Properties predicted by machine learning for known or invented materials (not calculations)

With ML-r²SCAN, we obtain for Ru₂Tm [Imma, No. 74] a width of hyperbolic range of 0.00 eV.

Calculations on C₄TiV [Immm, No. 71] with ML-r²SCAN yield a width of hyperbolic range of 0.00 eV.